Crystal  Symmetry  Case  Method  Remark  Result
amorphous Si66Y22Sc12 oxynitride with 29% N  -  -  ML-r2SCAN  a learned potential made the glass  ΔEf -2.6 eV atom⁻¹
BeIr/SiO₂ gate stack  -  -  ML-r2SCAN  a learned potential made the glass  ideal work of separation with unrelaxed surfaces 1.6 J/m^2
C₁₆H₈F₄I₂N₄  P1̄  -  ML-r2SCAN+rVV10  -  predicted energy gap 2.6 eV
Mg₂AlSbO₆  P2₁/m  -  ML-HSE06  -  predicted energy gap 4.5 eV
film of orthorhombic NiGe(101) on tetragonal SnO₂(100)  -  -  ML-r2SCAN+rVV10  this method failed a lab check  ideal work of separation 1.5 J/m^2
Cd₄SiS₄Cl₄  F4̄3m  -  ML-r2SCAN+rVV10  -  mh* 2.6 m0
Pnma Ni2Si(101) on Fm-3m K2Te(111)  -  -  ML-r2SCAN+rVV10  this method failed a lab check  ideal work of separation 0.7 J/m^2
Ba₂InSnO₆  Fm3̄m  -  ML-r2SCAN+U  -  predicted energy gap 0.0 eV
Nb₂ZnP₂O₁₁  P1̄  -  ML-r2SCAN  -  high-frequency dielectric constant ε∞ 3.9
AgMg2InTe4  P-42m  at 300 K  ML-r2SCAN  -  lattice thermal conductivity κ_pure of isotopically pure material 2.6 W/m·K
film of bcc Nb(110) on orthorhombic PbZrO₃(001)  -  -  ML-r2SCAN+rVV10 with HSE06 band edges  this method failed a lab check  n-type Schottky barrier height 0.4 eV
HfMo₂/Ga₂AsSb(001) Schottky contact  -  -  ML-r2SCAN with HSE06 band edges  this method failed a lab check  n-type Schottky barrier height 0.1 eV
Au₃Pt₂ (112̄0) surface  R3̄  -  ML-r2SCAN  -  surface energy per unit area 1.3 J/m^2
RhAl (rhodium aluminide)  P6̄2m  (120) facet  ML-r2SCAN  -  work function φ 4.6 eV
Ca₂Ga₂O₅/4H-SiC gate stack  -  -  ML-r2SCAN with hybrid band edges  a learned potential made the glass; this method failed a lab check  conduction band offset (insulator relative to the semiconductor) -0.6 eV
Re(0001) coating on NaTaO₃(010) (orthorhombic perovskite type)  -  -  ML-r2SCAN+rVV10 with HSE06 band edges  -  n-type Schottky barrier height 0.3 eV
LaBiSe  P4/nmm  neutral missing Se atom (v_Se), Se-rich conditions  ML-r2SCAN+rVV10  -  defect formation energy 4.2 eV
Cs₅Sr₂Ca₃P₅ (110) surface  Pn3̄  -  ML-r2SCAN  -  surface energy per unit area 0.4 J/m^2
S₀.₅₉Ge₀.₂₁Se₀.₁₄Ga₀.₀₆ glass  -  -  an ML model of a learned potential  -  density ρ 2.8 g/cm^3
SeSiO₃ (101̄4) surface  R3̄c  -  ML-r2SCAN  -  ionization energy 6.2 eV
C₁₆H₁₂F₃BaO₄S  P1̄  -  ML-r2SCAN+rVV10  -  predicted energy gap 3.3 eV
NaBSe2  I-42d  -  ML-r2SCAN  -  high-frequency dielectric constant ε∞ 5.6
CaY₄Si₃O₁₃  P6₃  calculated at 300 K  ML-r2SCAN  -  lattice thermal conductivity κ_pure of isotopically pure material 1.6 W/m·K
SrRu2P4  Fddd  -  ML-r2SCAN  -  plasma energy 2.3 eV
KCeTe₂  R3̄m  -  ML-HSE06  -  predicted energy gap 2.6 eV
WSe₂ (tungsten(IV) selenide)  P6₃/mmc  Cl substitutional on Se (Cl_Se)  ML-HSE06  further charges may be stable  ε(+/0) − Ev 1.1 eV
LaGaSn₂  P4/mmm  -  ML-r2SCAN  -  predicted energy gap 0.0 eV
film of orthorhombic LaCrO₃(001) on cubic GeTe(111), fit 2  -  -  ML-r2SCAN+rVV10  this method failed a lab check  ideal work of separation 0.8 J/m^2
Zr2RhPt  Amm2  (001) surface  ML-r2SCAN  -  surface energy per unit area 1.7 J/m^2
Ba₂Fe₃Y₉  Cmcm  -  ML-r2SCAN  -  G 16 GPa
Ca3Ga3Co2  Cmcm  (170) surface  ML-r2SCAN  -  surface energy per unit area 0.8 J/m^2
CaTi2O4  Cmcm  O migration by the interstitial mechanism, charge: -2, path: the easiest  ML-r2SCAN+U on a learned potential's paths  -  migration barrier 0.4 eV